Estimates, from a fitted model

Columns: ML-estimated melting point [K]; ML-estimated volume per atom [Å³]
In3Bi2Se2, 680, 29.3
In2PtS4, 1300, 21.9
IBr3, 340, 35.4
Ti57Fe13 [Pm-3, #200], 1500, 15.78
La2Cu, 870, 29.0
HgAu, 690, 19.27
Cs2LiSb [P63/mmc], 850, 41.6
Na9SbTe6, 950, 31.0
P3Co2, 1400, 12.80
GdTmO3, 2500, 14.01
Ce2Si5I3 [Ibam, #72], 1200, 27.2
europium(II) bromide, 1000, 31.8
Cu3Bi2Se2, 870, 21.8
Zr2CoRh, 1600, 16.97
CuH2, 600, 7.43
IF2, 390, 19.82